Rough figures, taken from calculations and perturbed at random.

For the VBO (ZrMo2O8 relative to PbZrO3) for β-ZrMo2O8(001)/antiferroelectric PbZrO3(100), the approximate r²SCAN+rVV10 with HSE06 band edges value is about -3.5 eV.
Question: For orthorhombic Rh2O3(100)/rhombohedral Fe2O3(01-12), what is the VBO (Rh2O3 relative to Fe2O3) in approximate r²SCAN+rVV10 with HSE06 band edges? Answer: -0.06 eV.
The VBO (ZrO2 relative to NbRuSb) obtained with approximate r²SCAN+rVV10 with HSE06 band edges for Pca21 ZrO2(110) on F-43m NbRuSb(110) is about -3.9 eV.
Note that the approximate r²SCAN+rVV10 with HSE06 band edges VBO (AgGaTe2 relative to GeTe) for chalcopyrite AgGaTe2(110)/rhombohedral GeTe(11-20) is -0.79 eV.
For cubic CoCr2O4(100)/cubic MgAl2O4(100), the VBO (CoCr2O4 relative to MgAl2O4) expected from approximate r²SCAN+rVV10 with HSE06 band edges is 2.11 eV.
For monoclinic Ba2ZnO3(001)/rhombohedral CaCN2(01-12), the VBO (Ba2ZnO3 relative to CaCN2) at the approximate r²SCAN+rVV10 with HSE06 band edges level of theory is -0.72 eV.
For the VBO (La2Si2O7 relative to SiC) for monoclinic La2Si2O7(011)/SiC(110) (F-43m), the approximate r²SCAN+rVV10 with HSE06 band edges value is about -1.42 eV.
In this work, the VBO (Si3N4 relative to PbTe) for P31c Si3N4(10-10) on Fm-3m PbTe(110) at the approximate r²SCAN+rVV10 with HSE06 band edges level is about -1.76 eV.
In this work, the VBO (SrZrO3 relative to CdSe) for orthorhombic SrZrO3(010)/cubic CdSe(110) at the approximate r²SCAN+rVV10 with HSE06 band edges level is -1.68 eV.
The VBO (SrTiO3 relative to P) for Pm-3m SrTiO3(110) on Cmce P(010), according to approximate r²SCAN+rVV10 with HSE06 band edges, is -3.01 eV.
For cubic LaP(100)/SiO2(001) (I-42d), approximate r²SCAN+rVV10 with HSE06 band edges gives the VBO (LaP relative to SiO2) as 4.21 eV.
Within the approximate r²SCAN+rVV10 with HSE06 band edges approximation, the VBO (ZrCl2 relative to Mg3P2) for R3m ZrCl2(0001) on Ia-3 Mg3P2(100) takes the value about 1.35 eV.
For orthorhombic Sr2PdO3(001)/tetragonal PbClF(001), the VBO (Sr2PdO3 relative to PbClF) at the approximate r²SCAN+rVV10 with HSE06 band edges level of theory is about 3.9 eV.
